| formula | symmetry | case | theory | ionisation energy [eV] |
|---|---|---|---|---|
| Ba3Sb4 | Fdd2 | (010) surface, from the bulk band edges | ML-HSE | 3.54 |
| tetragonal AuMoO$_{4}$F | P4/nmm | (001)-oriented surface, from the bulk band edges | ML-r2SCAN+U | 8.29 |
| monoclinic Te$_{6}$H$_{2}$F$_{3}$ORb | C2/c | (001)-oriented surface, from the bulk band edges | ML-r2SCAN+rVV10 | 5.12 |
| rhombohedral Sb$_{2}$O$_{3}$ | R$\bar{3}$c | (10$\bar{1}$1)-oriented surface, from the bulk band edges | ML-r²SCAN | 5.46 |